Estimates, from a fitted model

ML-estimated refractive index
Al₃Ga₄Sb₇ = 3.67
LaHfN₂Cl = 2.59
Eu₂Mo₃S₁₂ = 2.70
Gd2SiCl2 = 2.72
GeBiO(PO₄) (space group P1̄, triclinic) = 2.00
K₂CdH₄ (space group Pnma, orthorhombic) = 1.73
CsHgBr3(K2O)2 = 1.68
Ca₃Al₂Ge₃S₁₂ = 2.26
Dy₂C₂O₇ = 1.79
Sn₆H₆ = 2.85
Mn₂Tl₅P₃Se₃O₂₄ = 1.80
Sr2SiS4 = 2.12
NaGaTiO₄ = 1.84
Ag₃AsO₃ = 2.33
KSc(SiO₃)₂ = 1.67
K₂Cr₃Cu₂O₁₂ = 1.97